# Learned estimates of DFT results for possibly hypothetical materials

With ML-r2SCAN+rVV10, we obtain for the (010) facet of Ca$_2$As$_4$P$_2$PdS$_{14}$ (P2$_1$/c, no. 14) (from the bulk band edges) an ionization potential of 6.11 eV.
With ML-r2SCAN+rVV10, we obtain for melt-quenched amorphous In$_2$O$_3$/ZrO$_2$/HfO$_2$-doped SnO$_2$ (10.5 mol% In$_2$O$_3$, 6.6 mol% ZrO$_2$ and 6.6 mol% HfO$_2$) (remark: a learned potential made the glass) a mass density (ρ) of 6.74 g cm⁻³.
Calculations on Rb$_2$Se (P6$_3$/mmc, no. 194) with ML-r2SCAN yield a ΔE$_f$ of -1.21 eV per atom.
Calculations on cubic ErCu4Cd (F-43m) with ML-r2SCAN yield a K$_0$ of 120 GPa.